Q: What does ML-r²SCAN+rVV10 with HSE06 band edges give for 1L SnSe supported on Ni (100) (remark: this method failed a lab check)?
A: The electron barrier is 0.52 eV.

Q: What does ML-r²SCAN+U+rVV10 give for ScO(OH) in No. 160?
A: The bulk modulus is 94 GPa.

Task: estimate the ML-r²SCAN+U and HSE06 result for MnSn2SbO8 in Cmmm.
Answer: static dielectric constant 11.9

Task: estimate the ML-r²SCAN+rVV10 with HSE06 band edges result for Sn(100) on Si3N4(0001) (β-silicon nitride structure).
Answer: electron barrier 3.84 eV

Task: estimate the ML-r²SCAN, quasi-harmonic to first order result for the sodium bismuth gold oxide NaBiAu₄O₆ in No. 2.
Answer: mean linear thermal expansion at 300 K by r2SCAN 9.7 10⁻⁶/K

Q: What does ML-r2SCAN give for a-Al₀.₇₂B₀.₂Si₀.₀₈O₁.₅₄ (remark: a learned potential made the glass)?
A: The static dielectric constant is 7.12.

Task: estimate the ML model of a dielectric-dependent hybrid+SOC result for the interface of PbHf₀.₇₅Sn₀.₂₅O₃ with CaHf₀.₅Ti₀.₅O₃, pseudomorphic on SrTiO₃(001) (remark: this method failed a lab check).
Answer: electron barrier from the first layer into the second 0.80 eV

Q: What does ML-r²SCAN+U give for the barium hafnium tungsten oxide Ba₁₆Hf₇WO₃₂ in No. 123?
A: The static dielectric constant is 28.3.

Task: estimate the ML-r2SCAN result for Rb₂GeAs₂(010) surface in No. 72.
Answer: ionization energy 2.68 eV

Q: What does ML-r²SCAN+U+rVV10 give for the (001) surface of K2UWO6 in I4/mmm?
A: The surface energy is 0.90 J/m².

Task: estimate the ML-r²SCAN+rVV10 result for CuZn (110) bonded to Ta₂C (0001) (remark: this method failed a lab check).
Answer: work of separation 4.19 J/m²

Task: estimate the ML-r²SCAN+rVV10 result for amorphous silicon boron oxynitride (Si₀.₅₁B₀.₄₉O₁.₀₀₉N₀.₄₉₇) (remark: a learned potential made the glass).
Answer: formation energy -2.09 eV/atom

Q: What does ML-HSE06 give for K₂Rb₄Ho₂GaF₁₅ in No. 2 (remark: 4f levels left out)?
A: The estimated band gap is 8.23 eV.

Task: estimate the ML-HSE06 result for LaPt3Pd9 in C2/m.
Answer: estimated band gap 0.00 eV

Task: estimate the ML-r²SCAN+rVV10 with HSE06 band edges result for NaBr (110) on CuGaS₂ (101), coincidence cell 2.
Answer: valence offset (film less substrate) -2.31 eV

Q: What does ML-r2SCAN give for Mg₃B₇O₁₃F in No. 161?
A: The electron effective mass is 0.63 electron masses.

Q: What does ML-HSE06 give for the calcium zirconium vanadium oxide CaZrV₂O₈ in No. 119?
A: The formation energy is -2.93 eV per atom.

Task: estimate the ML-r²SCAN+rVV10 result for a-Sb₀.₃₉Te₀.₃₈Ge₀.₂₃ (remark: a learned potential made the glass).
Answer: Young's modulus 28.0 GPa

Q: What does ML-r²SCAN+rVV10 give for BSe(112̄1) surface in No. 164?
A: The ionization energy is 5.50 eV.

Q: What does ML-r²SCAN+rVV10 give for a-Te₀.₄₅S₀.₃₉Sn₀.₁₆ (remark: a learned potential made the glass)?
A: The density is 4.71 g/cm³.

Task: estimate the ML-r²SCAN with HSE06 band edges result for c-BN (001) contacted by IrSi (remark: this method failed a lab check).
Answer: electron barrier 3.28 eV

Q: What does ML-r²SCAN+rVV10 give for amorphous N52Al25Mg15La8 oxide (remark: a learned potential made the glass)?
A: The formation energy is -2.13 eV/atom.

Q: What does ML-HSE06 give for Ba(AsF₆)₂ in No. 2?
A: The electronic permittivity is 2.05.

Q: What does ML-r2SCAN give for the titanium platinum oxide TiPtO₄ in No. 82?
A: The hole mass is 2.80 m_e.